Estimates for ideal, clean interfaces

cubic La2Hf2O7(110) covered by cubic LaPt2(110) | ML-estimated r2SCAN+rVV10 (remark: this method failed a lab check: work of separation) | work of separation per unit area 1.2 J/m2